Sr₅In₂N₄ (Cmce) by ML-DFT-r2SCAN => stiffness coefficient c33 105 GPa
TiCu₃Al (P2₁/m) by ML-DFT-r2SCAN => interband imaginary permittivity ε″ at 2 eV 18.6
GaGeCl₃ (Cmcm) by ML-r2SCAN+rVV10 => splitting between the lowest and second-lowest conduction bands 0.19 eV
YBiTe3 (R3c), interstitial B by ML-r2SCAN, against HSE06's band edges => depth of the deepest CTL from the closest band edge 0.57 eV